At the ML-r²SCAN level, SrNdCuO2(BO3) [P4bm, tetragonal] shows a phonon free energy Fph(50 K) of 73.2 meV/atom.